Machine-learning estimates, not calculations

compound & theory & remark & result \\
\hline
Fd$\bar{3}$m ZrW$_{2}$(110)/Fm$\bar{3}$m ThO$_{2}$(110) stack & surrogate r2SCAN+rVV10 & this method failed a lab check: work of separation & separation work 2.09 J/m^2 \\
Fm$\bar{3}$m Ac(100)/Cmmm Nb$_{5}$B$_{6}$(010) stack & surrogate r2SCAN+rVV10 & - & separation work 2.43 J/m^2 \\
Pm$\bar{3}$m PrCd(100)/C2/m NbTe$_{2}$(20$\bar{1}$) stack & surrogate r2SCAN+rVV10 & - & separation work 1.86 J/m^2 \\
LaPO$_{4}$(001)/Be(0001) interface & surrogate r2SCAN+rVV10 & this method failed a lab check: a work of adhesion's change between two substrates & ideal work of separation (W$_{sep}$) 0.66 J/m^2 \\
P6$_{3}$/mmc V$_{2}$AlC(0001)/P$\bar{3}$m1 Ba$_{5}$Nb$_{4}$O$_{15}$(0001) stack & surrogate r2SCAN+rVV10 & this method failed a lab check: work of separation & separation work 2.01 J/m^2 \\
Im-3m Li(100) on Pm-3n Mo3Ge(100) & surrogate r2SCAN+rVV10 & - & separation work 2.24 J/m^2 \\
Immm Ti$_{3}$B$_{4}$(001)/P6$_{3}$/mmc K$_{3}$Sb(0001) stack & surrogate r2SCAN+rVV10 & this method failed a lab check: work of separation & separation work 0.74 J/m^2 \\
P$\bar{6}$2m CaP(10$\bar{1}$0)/Fm$\bar{3}$m CeO$_{2}$(110) stack & surrogate r2SCAN+rVV10 & - & separation work 1.88 J/m^2 \\
Pm-3m YMg(100) on P4/nmm NdOBr(001) & surrogate r2SCAN+rVV10 & this method failed a lab check: work of separation & separation work 0.64 J/m^2 \\
Pm-3m NbIr3(100) on I-4 Cu2ZnSnSe4(100) & surrogate r2SCAN+rVV10 & this method failed a lab check: work of separation & separation work 3.15 J/m^2 \\
ZrSi$_{2}$(001)/Pd(001) interface & surrogate r2SCAN+rVV10 & this method has passed no lab check, and failed one on pairs that react & ideal work of separation (W$_{sep}$) 4.31 J/m^2 \\
Pm$\bar{3}$m LuMg(100)/Pnma Ca$_{2}$GeO$_{4}$(100) stack & surrogate r2SCAN+rVV10 & this method failed a lab check: work of separation & separation work 1.19 J/m^2 \\
P6$_{3}$/mmc Cd(10$\bar{1}$1)/Pmn2$_{1}$ Cu$_{3}$PSe$_{4}$(010) stack & surrogate r2SCAN+rVV10 & this method failed a lab check: work of separation & separation work 0.79 J/m^2 \\
P6$_{3}$/m Nb$_{3}$Te$_{4}$(10$\bar{1}$0)/F$\bar{4}$3m InAs(110) stack & surrogate r2SCAN+rVV10 & this method failed a lab check: work of separation & separation work 0.88 J/m^2 \\
P4/mmm TiAl(110)/Pnma SrRuO$_{3}$(100) stack & surrogate r2SCAN+rVV10 & - & separation work 3.2 J/m^2 \\
Fd$\bar{3}$m TiW(100) [bcc (100)]/Fm$\bar{3}$m LiCl(100) stack & surrogate r2SCAN+rVV10 & this method failed a lab check: work of separation & separation work 0.53 J/m^2 \\